| Crystal | Space group | Functional | Transverse speed of sound [km s⁻¹] |
|---|---|---|---|
| Ti3VAl2C2 | P3m1 | ML-DFT (r2SCAN) | 5.5 |
| Au5SnSb2 | P21/m | ML-DFT (r2SCAN) | 1.07 |
| Au2Al5 | P63/mmc | ML-DFT (r2SCAN) | 2.5 |
| Ca2HfSe4 | Pbam | ML-DFT (r2SCAN) | 2.3 |
| Cu3AgB2Pd9Pt3 | R-3m | ML-DFT (r2SCAN) | 2.0 |
| Ag2BeSiSe3S | Cm | ML-r²SCAN+rVV10 | 1.9 |
| Ga3Ni18GeSb2 | P2/c | ML-DFT (r2SCAN) | 3.0 |
| disilicon dinitride oxide (Si2ON2) | Cmc21 | ML-DFT (r2SCAN) | 5.8 |
| Sc4Rh2PdIn | P422 | ML-DFT (r2SCAN) | 2.3 |
| VMnWSi | F-43m | ML-DFT (r2SCAN) | 3.5 |
| Sr8Mg32FeNi7 | Pmmn | ML-DFT (r2SCAN) | 2.6 |
| Sc3NbB7 | Cmcm | ML-DFT (r2SCAN) | 6.4 |
| ZnNiP4O12 | C2/c | ML-r²SCAN+U | 3.5 |
| Ca4Bi3Zn | Pmm2 | ML-DFT (r2SCAN) | 2.0 |
| CaZrGe2O7 | C2 | ML-DFT (r2SCAN) | 3.4 |
| CaPdPtAs2 | P4/nmm | ML-DFT (r2SCAN) | 1.7 |
| Hf2Ta6Ti4Al3Ni9 | P-3m1 | ML-DFT (r2SCAN) | 2.9 |
| AgZnNi2F8 | C2/m | ML-r²SCAN+U | 2.4 |
| Ta4Ti3Mn | P4/mmm | ML-DFT (r2SCAN) | 2.3 |
| MgCo2SiC | Cmcm | ML-DFT (r2SCAN) | 3.9 |
| PtS2O3F6 | P2221 | ML-r²SCAN+rVV10 | 1.3 |
| SrPd(NO3)2 | R-3 | ML-DFT (r2SCAN) | 2.2 |
| LaCr2SnO6 | R3 | ML-r²SCAN+U | 3.5 |
| Sr4Zn8CuSn3Pd4 | P-4m2 | ML-DFT (r2SCAN) | 1.7 |
| SrSc8 | I4/mmm | ML-DFT (r2SCAN) | 2.7 |
| Nd6Zr2Ti4O21 | P-1 | ML-r²SCAN+U | 3.6 |
| CuNi2(PO4)2 | P-1 | ML-r²SCAN+U | 3.5 |
| gadolinium oxytelluride (Gd2O2Te) | I4/mmm | ML-DFT (r2SCAN) | 2.2 |
| ErMg2Zr5Cu2Sn2 | Ibam | ML-DFT (r2SCAN) | 2.5 |
| Nb14IrIn | P4/mmm | ML-DFT (r2SCAN) | 2.3 |
| CaBa2(SO4)3 | P3 | ML-DFT (r2SCAN) | 2.5 |
| Mg2B2Te5 | P-3m1 | ML-r²SCAN+rVV10 | 2.0 |